Neural-network predictions for materials that may not exist (not calculations)

Crystal & Symmetry & Functional & Pugh's ductility index (B/G) \\
\hline
Ti$_{3}$Pd$_{4}$Ge$_{2}$Si$_{2}$ & Immm & ML-DFT (r2SCAN) & 2.34 \\
Sr2RhAu & Amm2 & ML-DFT (r2SCAN) & 2.10 \\
BaAu$_{4}$Ge$_{2}$ & C2/m & ML-DFT (r2SCAN) & 3.33 \\
Cs$_{2}$LiAu$_{3}$(CN)$_{6}$ & P6$_{3}$/mmc & ML-DFT (r2SCAN) & 2.93 \\
Ti4FePd3 & P4/mmm & ML-DFT (r2SCAN) & 3.03 \\
Al3Sn & Pm-3n & ML-DFT (r2SCAN) & 5.13 \\
SmRb3As2S8 & #15 & ML-r²SCAN+rVV10 & 1.89 \\
MgPt3Si & P4mm & ML-DFT (r2SCAN) & 2.71 \\
Sc$_{8}$SnS$_{4}$ & I4/m & ML-DFT (r2SCAN) & 2.03 \\
CaZnRhIn3 & Pmma & ML-DFT (r2SCAN) & 2.01 \\
MgSi(AsO$_{4}$)$_{2}$ & C2/m & ML-DFT (r2SCAN) & 1.32 \\
CaRuIrGa$_{2}$ & P4/nmm & ML-DFT (r2SCAN) & 4.25 \\
Ti2Ni2Ir2ZnAl & P-4m2 & ML-DFT (r2SCAN) & 3.23 \\
Sc$_{3}$Ce$_{2}$Si$_{4}$ & P4$_{1}$2$_{1}$2 & ML-DFT (r2SCAN) & 1.48 \\
LaSc$_{4}$Se$_{6}$ & Cmcm & ML-DFT (r2SCAN) & 1.84 \\
BaLa$_{2}$AlRu & P4/mmm & ML-DFT (r2SCAN) & 1.92 \\